# Learned estimates of DFT results for known or invented materials (not first-principles results)

- cubic Hf4TiBi3 [Fm-3m]: ML-GGA-PBEsol room-temperature resistivity 80 μΩ-cm
- monoclinic InAl7N8 [Cm], Mn on the In site: ML-HSE06 (remark: further charges may be stable) (0/1−) charge transition level above the VBM 2.37 eV